Every entry in this file is a machine-learned estimate of what the listed functional would return, not a calculated or measured result. Some random noise has been added.

Entry for As on a host lattice site at the interface of YGe on Si(001) (remark: an idealized interface): ML-estimated r2SCAN segregation energy (minimum dopant energy over interface sites minus its energy within the semiconductor) = about -1.4 eV.
The predicted neutral-state binding energy for the first-neighbour pair formed by an interstitial Cl atom and the Zn-on-W substitution in WSe2 (P63/mmc), using ML-estimated HSE06, is about 0.5 eV.
For the first-neighbour pair formed by substitutional Ge on the Hf site and the Al_i defect in HfZrO4, the pair dissociation energy (energy needed to split the neutral pair into isolated neutral defects) expected from ML-estimated HSE06 is 2.5 eV.
Our ML-estimated r2SCAN estimate of the interface segregation energy for interstitial Pt at the plane of contact between Sc2Pt and Si(001) (remark: an idealized interface) is about -3.4 eV.
Method: ML-estimated HSE06; property: pair binding energy (neutral charge states, negative if unbound); structure: W at an interstitial site adjacent to Si occupying one O site in monoclinic HfO2; value: 2.9 eV.
We report the ML-estimated r2SCAN+rVV10 relaxed adhesion energy (work per area to split the interface, minimized over which surface keeps the impurity) for La(111) deposited over Mg impurities at 2.6e14 cm⁻² on anti-rutile-type Ti2N(101) (remark: this method has passed no lab check, and failed one on pairs that react) as about 2.3 J/m².
When orthorhombic perovskite-type LaScO3(100) coated with Mo(110), with 0.42 ML of F at the boundary (remark: this method failed a lab check: a work of adhesion's change between two substrates) is treated with ML-estimated r2SCAN+rVV10, the work of separation is 1.92 J/m².
For a system consisting of SiGe, ordered as zinc blende (the real alloy is random) containing the Na-on-Si substitution and Zr on the Ge sublattice as nearest neighbours, the ML-estimated HSE06 defect binding energy (pair and separate parts all uncharged, positive means bound) is 2.57 eV.
System: a single Co interstitial at the plane of contact between PtGa2 and Si(111) (remark: an idealized interface); functional: ML-estimated r2SCAN; dopant segregation energy (positive if the dopant prefers the semiconductor interior to every interface site): -1.9 eV.
Estimated neutral-state binding energy for a complex of one O atom in an interstitial position and the S_i defect at nearest-neighbour separation in Ge (Fd-3m) (ML-estimated HSE06): 1.09 eV.
ML-estimated HSE06 neutral-pair binding energy for the Cl-on-O substitution as a nearest neighbour of an empty O lattice site in Sc2O3 (Ia-3): about 0.12 eV.
Within the ML-estimated r2SCAN approximation, the interface segregation energy (lowest-energy interface site minus semiconductor bulk site) for a substitutional Zn atom at the NbIr/Si(001) interface (remark: an idealized interface) takes the value -2.6 eV.
Note on LaSi on Ge(001) with Mg on a host lattice site at the interface (remark: an idealized interface): dopant segregation energy (best interface site relative to the semiconductor interior, negative if the interface is preferred) with ML-estimated r2SCAN is -1.8 eV.
The ML-estimated HSE06 value of the neutral-pair binding energy (positive when the pair is more stable than its separate neutral parts) for the centre in monolayer MoSe2 resulting from the capture of one Zr atom adsorbed on the sheet by a vacancy left by a missing Mo atom is 6.7 eV.
ML-estimated HSE06 puts the total binding energy (neutral cluster relative to all its separate neutral parts, positive if bound) for a monovacancy with three In substituted in its first shell in germanium at 3.1 eV.
At the ML-estimated HSE06 level, the pair binding energy (energy of the isolated neutral defects minus that of the neutral pair) for SiGe, ordered as zinc blende (the real alloy is random) containing the Bi-on-Ge substitution and a single Nb atom replacing Si as nearest neighbours is about 1.86 eV.
